We used a machine-learned model to estimate what the named method would give for every value below; these are not calculations or measurements. Some random noise has been added.

When the HfGe (FeB type)/Si(111) heterointerface hosting interstitial Sc (remark: an idealized interface) is treated with ML-estimated r2SCAN, the interface segregation energy (referenced to the dopant inside the semiconductor, negative if the best interface site attracts it) is -1.27 eV.
The predicted interface segregation energy (lowest-energy interface site minus semiconductor bulk site) for In on a host lattice site at the interface of LaGe on Ge(001) (remark: an idealized interface), using ML-estimated r2SCAN, is -1.0 eV.
This section concerns a single Zr interstitial at the junction of amorphous TiZrO4 and Ge(001) (remark: an idealized interface; a learned potential made the glass), whose interfacial segregation energy in ML-estimated r2SCAN is -4.55 eV.
Result for an extra F atom between lattice sites at the Sc5Pb3 (relaxed from COD 2310215)/Ge(001) interface (remark: an idealized interface), ML-estimated r2SCAN level, interface segregation energy (lowest-energy interface site minus semiconductor bulk site): about -1.59 eV.
Note on Be on the Si sublattice sitting between the LaC2 film and the Si(001) surface (remark: an idealized interface): energy of segregation (dopant at the optimal interface site minus dopant in the semiconductor) with ML-estimated r2SCAN is -1.78 eV.
Checked the ML-estimated r2SCAN interfacial segregation energy (energy at the preferred interface site, taking the semiconductor interior as zero) for the F_i defect at the interface between W (bcc) and Si(001) (remark: an idealized interface) and got -1.75 eV.
What does ML-estimated r2SCAN give for the segregation energy (minimum dopant energy over interface sites minus its energy within the semiconductor) of the amorphous Dy2O3/SiGe(001) heterointerface hosting a single S interstitial (remark: an idealized interface; a learned potential made the glass)? -2.7 eV.
ML-estimated r2SCAN segregation energy (dopant energy at the best interface site minus that inside the semiconductor) for C at an interstitial site where amorphous Nb0.9Ti0.1O2.45 meets SiGe(001) (remark: an idealized interface; a learned potential made the glass): -2.1 eV.
